# Output of a DFT surrogate for known or invented materials

## Li2MnGe(Nb2O7)2 in P1
ML-r2SCAN+U results
estimated minimum direct energy gap: 2.3 eV

## Ra4Ta4In3Ag3As3O29 in P1
ML-HSE06 results
estimated minimum direct energy gap: 1.7 eV

## Ac₂Ge₂O₇ in P1̄, no. 2
ML-GW (G₀W₀@r2SCAN) results
estimated minimum direct energy gap: 6.4 eV

## Al₄SnSb₂Se in I4̄, no. 82
ML-r2SCAN+rVV10 results
estimated minimum direct energy gap: 1.3 eV

## Y2Te2S in C222
ML-HSE06+D3 results
estimated minimum direct energy gap: 1.5 eV

## Zn₂GeSb₂Se in C2, no. 5
ML-HSE06 results
estimated minimum direct energy gap: 0.8 eV

## RbLi₂NpBr₆ in R3, no. 146
ML-r2SCAN+U results
estimated minimum direct energy gap: 2.7 eV

## LaAmSi₂Se₇ in P1, no. 1
ML-HSE06 results
estimated minimum direct energy gap: 1.6 eV

## EuDyTm₃TaO₁₀ in Ibca, no. 73
ML-r2SCANh results
remark: 4f levels left out
estimated minimum direct energy gap: 2.4 eV

## GaGe8As in R3m
ML-r2SCANh results
estimated minimum direct energy gap: 0.7 eV

## CuB₂C₂ in Pnnm, no. 58
ML-r²SCAN results
estimated minimum direct energy gap: 0.7 eV

## AgLiTeSe₃ in P2₁/m, no. 11
ML-r2SCANh results
estimated minimum direct energy gap: 1.3 eV

## Hg₂MoO₄ in C2/c, no. 15
ML-r²SCAN results
estimated minimum direct energy gap: 2.1 eV

## CaAlH4I in C2/m
ML-r²SCAN results
estimated minimum direct energy gap: 3.9 eV

## MnSeS3 in Pnma
ML-r²SCAN results
estimated minimum direct energy gap: 0.5 eV

## AgBiCu2F8 in I422
ML-r2SCAN+U results
estimated minimum direct energy gap: 2.2 eV